Estimated by a model fitted to DFT

Formula	Symmetry	System	Method	Remark	Result
HfZrO4	Pc	Fe in place of one Hf atom next to a V_Hf vacancy, an ordered alloy	ML-HSE06	shallow levels aren't counted	transition level below conduction band (-3/-5) 3.44 eV
rutile GeO2	-	Cu on Ge's site next to a vacancy of Ge	ML-predicted HSE06	shallow levels aren't counted	-1/-2 level below the conduction band minimum 1.9 eV
baddeleyite (ZrO2)	-	complex of Ge in place of one Zr atom and a Cr atom at an interstitial site	ML-HSE06	shallow levels aren't counted	E_C − ε(+1/0) 1.8 eV
α-Al2O3	-	single O interstitial directly beside Br at a site normally held by O	ML-predicted HSE06	shallow levels aren't counted	energy of the +1/-1 transition below the conduction band bottom 4.43 eV
fluorite CaF2	-	complex of K occupying one Ca site and the F interstitial at nearest-neighbour separation	ML-estimated HSE06	shallow levels aren't counted	CBM-referenced depth of ε(-1/-2) 6.86 eV
4H-SiC	-	nearest-neighbor pair of interstitial Li and interstitial F	ML-predicted HSE06	shallow levels aren't counted	transition level below conduction band (+2/0) 2.58 eV
monoclinic HfO2	P21/c	single As atom replacing O as a nearest neighbour of K at an interstitial site	ML-estimated HSE06	shallow levels aren't counted	E_C − ε(+4/+2) 3.78 eV
wurtzite AlN	-	nearest-neighbor pair of an extra, interstitial N atom and substitutional Ta on the Al sublattice	ML-HSE06	shallow levels aren't counted	E_C − ε(+2/+1) 4.63 eV
silicon	-	Cl-on-Si substitution immediately neighbouring substitutional Zn on the Si site	ML-estimated HSE06	shallow levels aren't counted	charge transition level (+1/0) below the conduction band minimum 0.22 eV
C-type Y2O3	-	interstitial C atom and B on the Y sublattice on neighbouring sites	estimated HSE06	shallow levels aren't counted	0/-1 level below the conduction band minimum 1.76 eV
wurtzite GaN	-	complex of lithium at a gallium site and a vacant gallium site	estimated HSE06	shallow levels aren't counted	-3/-4 transition level relative to the CBM (downward) 0.59 eV
beta-Si3N4	-	C_N-Sn_Si pair	surrogate HSE06	shallow levels aren't counted	distance of the +1/0 level below the conduction band 4.49 eV
zinc-blende GaAs	-	Zn on Ga's site next to interstitial N	ML-HSE06	shallow levels aren't counted	energy of the -1/-2 transition below the conduction band bottom 0.17 eV
hafnon (HfSiO4)	-	Nb at a site normally held by Hf paired with the As_O substitutional defect at nearest-neighbour distance	ML-estimated HSE06	shallow levels aren't counted	depth of the 0/-1 level below the CBM 2.83 eV
InGaZnO4	P2/m	nearest-neighbor pair of titanium substituting for gallium and nitrogen replacing an oxygen atom, an ordered alloy	surrogate HSE06	shallow levels aren't counted	CBM-referenced depth of ε(+1/0) 1.66 eV
C	Fd-3m	N occupying one C site and the K interstitial side by side	ML-HSE06	shallow levels aren't counted	transition level below conduction band (+1/0) 2.54 eV
zinc-blende GaP	-	substitutional Zr on the Ga sublattice beside a Se_P substitution	ML-predicted HSE06	shallow levels aren't counted	charge transition level (+2/+1) below the conduction band minimum 1.01 eV
tungstenite (WS2)	P63/mmc	Mo_W-Fe_i pair	surrogate HSE06	shallow levels aren't counted	+1/0 transition level relative to the CBM (downward) 0.25 eV
rhombohedral perovskite LaAlO3	-	Ni atom at an interstitial site beside a C atom occupying a La site	ML-predicted HSE06	shallow levels aren't counted	transition level below conduction band (+3/+2) 3.13 eV
2H-WSe2	-	nearest-neighbor pair of a vacancy on the Se site and a Cd_W substitution	ML-predicted HSE06	shallow levels aren't counted	distance of the 0/-1 level below the conduction band 0.85 eV
alpha-BeO	-	S on O's site next to interstitial K	estimated HSE06	shallow levels aren't counted	transition level below conduction band (+1/-1) 1.48 eV